Estimates, from a fitted model

# ML-estimated band gap [electron volts]; ML-estimated formation enthalpy [eV/atom]
Ba3Al2(VO4)4 is 3.00, -2.95
Na2Mn7VRu8O27 is 0.51, -1.65
Nb3Zn2Sc4SbO18 is 3.86, -2.98
Cs2Hg6Se7 is 1.10, -0.53
Sc2Ta2Re2SiO14 is 1.72, -2.81
CaZrO0.24S2.76 is 2.27, -2.16
RbAu0.99Ga0.01Cl4 is 2.32, -1.06
Ca0.98La0.02SnO3 is 4.65, -2.63
Cs4HgBr6 is 3.80, -1.69
Ba2Ta2W2N4O7 is 2.57, -2.15
RbPt2Br5 is 1.87, -0.80
Er2(WO4)3 is 3.91, -2.75
Re3S4I is 1.64, -0.54
Ca4SiAs4 is 1.34, -1.11
Tl2PH7C5ClO9 is 4.10, -0.95
Ta2PdS5.94Se0.06 is 0.81, -0.91
Cs3Hg2Cl7 is 3.74, -1.57
Ba2Si0.6Ge0.4Se2Te2 is 1.60, -1.44
Li0.45Na0.05SnCd1.75Se4 is 1.67, -0.65
K2Sr3C3O9F2 [P63/mmc] is 6.41, -2.63
V2Sb2I2O7 is 1.70, -1.72
Bi0.32Sb1.68Se2.73S0.27 is 1.02, -0.26
Cr1.8Ga0.2O3 is 3.25, -2.35
CaPbO3 [Pnma, No. 62] is 2.12, -1.98
Ga0.9P1.1Se0.06 is 1.97, -0.49
LiGaSiS4 is 3.94, -1.07
Cs3Sn3Hg5BiS14 is 2.22, -0.63
Tb2Lu2Sc2Al4O15 is 5.85, -3.73
RbSmSe0.8S1.2 is 3.25, -2.07
BaSn2O5 is 3.46, -2.32
Rb4TeSe is 2.56, -1.24
TiO1.94N0.06 is 3.07, -3.20